Output of a DFT surrogate for materials that may not exist:

ML-r²SCAN+rVV10 with HSE06 band edges run on cubic CoCr2O4(110)/orthorhombic BaMgF4(010) interface finished: band offset VBM(CoCr2O4) − VBM(BaMgF4) = 4.33 eV